Predictions of a model fitted to DFT for materials that may not exist (not simulated directly):

formula; space group; system; theory; remark; result
ZnSr2LiN2; P42/mnm, no. 136; -; ML-HSE; -; estimated band gap 0.00 eV
CuS/Cd2SeTe(001) contact; -; -; ML-r²SCAN; -; interface energy 0.41 J/m²
AcPtH; P-3m1; -; ML-HSE06 with spin-orbit coupling where it matters, averaged at 300 K, over all directions; -; mean hole mass in HSE06 0.41 mₑ
La2SrO4; Fd-3m, no. 227; La-site Tm (TmLa), under the most favorable growth conditions for the defect; ML-r2SCAN with HSE06 band edges; further charges may be stable; formation energy with Fermi level in mid gap 0.41 eV
Pt3Tl2; P63/mmc; (0001) surface; an ML model of the study of adsorption in HSE06+D4 (starting from r2SCAN's structures); -; adsorption energy of H by HSE06+D4 -0.99 eV
Tl3Ba2SnO6; C2/m; -; ML-r2SCAN+rVV10; -; formation energy -1.77 eV/atom
CoPbF4; C2/c, no. 15; -; ML-HSE; -; estimated band gap 4.70 eV
PdCdP4O12; P-31m, no. 162; (0001) face; ML-r²SCAN; -; ionization energy 6.58 eV
Zr8O3N2; R-3m; (0001) surface; ML-r²SCAN; -; work function 4.16 eV
AuSn/O-terminated diamond(001) contact; -; -; ML-r2SCAN with HSE06 band edges; this method failed a lab check; electron barrier 3.09 eV
SiO2–Sc2O3–TiO2 glass (91 mol% SiO2, 5.8 mol% Sc2O3, 3.2 mol% TiO2); -; -; an ML model of a learned potential; -; density 2.27 g/cm³
TaHf3CaSr2NaO12; P1, no. 1; -; ML-r²SCAN; -; shear modulus 95 GPa
InTlP2S7; C2, no. 5; (001) face; ML-r2SCAN+rVV10; -; surface energy 0.19 J/m2
ZnCl2; P42/mnm; -; ML-r2SCAN+U and HSE06; -; electronic permittivity 3.37
GaPt4Sm; F-43m, no. 216; (211) face; ML-r²SCAN; -; work function 4.18 eV
MgSe; P63/mmc, no. 194; (10-13) face; ML-r2SCAN+rVV10; -; surface energy 0.80 J/m2
Cu2HgPSe2S2; Fmm2; Cu vacancy; ML-r2SCAN with HSE06 band edges; further charges may be stable; transition level above valence band (0/-1) 0.03 eV
BaZnBO3F; P-6, no. 174; (0001) face; ML-r²SCAN; -; ionization energy 4.61 eV
MnSe2 bilayer; -; -; ML-r2SCAN+rVV10; this method failed a lab check; work of separation 0.316 J/m²
Pd6MgSb2; P-62m, no. 189; (21-30) face; ML-r²SCAN; -; work function 4.50 eV
BeHgTe2; P-4m2, no. 115; -; ML-r²SCAN; -; bulk modulus 48.7 GPa
RhSi/4H-SiC(0001) contact; -; -; ML-r2SCAN with HSE06 band edges; this method failed a lab check; electron barrier 1.62 eV
ZnHgAsBr; Pna21, no. 33; -; ML-HSEsol; without LO-TO splitting; highest zone-center phonon frequency 290 cm-1
TaLaO4; Pbca, no. 61; -; ML-r²SCAN; without LO-TO splitting; highest zone-center phonon frequency 871 cm-1
FeMn3Cl8; C2/m, no. 12; -; ML-HSE; -; estimated band gap 3.79 eV
(TiO2)0.773(Ta2O5)0.141(Bi2O3)0.086 glass; -; -; ML-r²SCAN; a learned potential made the glass; static dielectric constant 28.5
TaTi2O2N; Pm, no. 6; -; ML-HSE; -; estimated band gap 0.00 eV
ordered Ba0.5Ca0.5Mg2N2; C2/m, no. 12; -; ML-HSE; -; estimated band gap 2.56 eV
bct In; -; cobalt dissolved at low concentration; ML-r²SCAN; -; heat of solution from its element 1.48 eV
C10H13ClN6O3; P-1, no. 2; (001) face, from the bulk band edges; ML-r2SCAN+rVV10; -; ionization energy 5.92 eV
AgHg3InTeS4; P1; -; ML-HSE; -; electronic permittivity 8.0
CsF(100) (Fm-3m)/MgPd(100) (Pm-3m) stack; -; -; ML-r2SCAN+rVV10; this method failed a lab check; work of separation 0.68 J/m²